Surrogate-model predictions

Compound	System	Method	Migration barrier [eV]
polar orthorhombic HfO2	vacancy-mediated arsenic diffusion on the oxygen sublattice, charge state +1	ML-DFT-r2SCAN	2.05